compound, theory, remark, E-modulus [GPa]
"melt-quenched amorphous Si-H-Cr-O (12 at.% H, 7 at.% Cr and 6 at.% O, balance Si, 2.249 g/cm3)", ML-r²SCAN+rVV10, a learned potential made the glass, 101
melt-quenched amorphous indium magnesium tin oxide (In0.82Mg0.12Sn0.06O1.47), ML-r²SCAN+rVV10, a learned potential made the glass, 112
amorphous Fe35Co36B23W6, ML-r2SCAN, a learned potential made the glass; the modulus is about 15% above a fully relaxed glass's, 192
"melt-quenched amorphous B-P (49 at.% P, balance B, 2.279 g/cm3)", ML-r²SCAN+rVV10, a learned potential made the glass, 150
amorphous Fe77B23 oxide, ML-r²SCAN+rVV10, a learned potential made the glass, 85
amorphous Si85La15 oxynitride with 50% N, ML-r²SCAN+rVV10, a learned potential made the glass, 135
amorphous La78Si22 oxide, ML-r²SCAN+rVV10, a learned potential made the glass, 79
amorphous Fe39In32Zr29 oxide, ML-r²SCAN+rVV10, a learned potential made the glass, 112
"melt-quenched amorphous Se-Ag-W (16 at.% Ag and 13 at.% W, balance Se)", ML-r²SCAN+rVV10, a learned potential made the glass, 25
"melt-quenched amorphous Hf-S (27 at.% S, balance Hf)", ML-r²SCAN+rVV10, a learned potential made the glass, 118
amorphous Sn57Zn34As9 oxide, ML-r²SCAN+rVV10, a learned potential made the glass, 113
amorphous La41Fe59 at 2.637 g/cm³, ML-r²SCAN+rVV10, a learned potential made the glass, 66
amorphous Hf60Al29Zr11 oxide, ML-r²SCAN+rVV10, a learned potential made the glass, 152
amorphous Ti50Si24La16Hf10 oxide, ML-r²SCAN+rVV10, a learned potential made the glass, 100
amorphous Al70Si30 oxide, ML-r²SCAN+rVV10, a learned potential made the glass, 122
amorphous Co63Al25P12 oxide, ML-r²SCAN+rVV10, a learned potential made the glass, 102
amorphous Si9Ge6Te77Se8, ML-r²SCAN+rVV10, a learned potential made the glass, 18
"a-Ni-W-P (31 at.% W and 6 at.% P, balance Ni)", ML-r2SCAN, a learned potential made the glass; the modulus is about 15% above a fully relaxed glass's, 170
"melt-quenched amorphous aluminum sodium silicon magnesium oxide (Na/(Al+Na+Si+Mg) = 0.33, Si/(Al+Na+Si+Mg) = 0.24, Mg/(Al+Na+Si+Mg) = 0.07)", ML-r²SCAN+rVV10, a learned potential made the glass, 73
amorphous Al62Hf38 oxynitride with 27% N, ML-r²SCAN+rVV10, a learned potential made the glass, 167
amorphous Hf46Ni35In11Al8 oxide, ML-r²SCAN+rVV10, a learned potential made the glass, 133
"melt-quenched amorphous SiTiLaON (29.6 at.% Si, 7.1 at.% Ti, 2.8 at.% La, 26.6 at.% O and 33.9 at.% N)", ML-r²SCAN+rVV10, a learned potential made the glass, 152
"melt-quenched amorphous TaHfON (31.9 at.% Ta, 1.7 at.% Hf, 33.2 at.% O and 33.2 at.% N)", ML-r²SCAN+rVV10, a learned potential made the glass, 145
amorphous W53Li34Si7Zn6 oxide, ML-r²SCAN+rVV10, a learned potential made the glass, 45